Estimates from a network trained on simulations (not simulated directly).

Ta2Nb4O15 in P3m1, No. 156
functional: ML-GW (G0W0 from r2SCAN)
estimated bandgap energy: 4.24 eV

CdZnO2 in Pna21, No. 33, H_i defect
functional: ML-HSE06
remark: further charges may be stable
transition level ε(0/+) measured from the VBM: 1.60 eV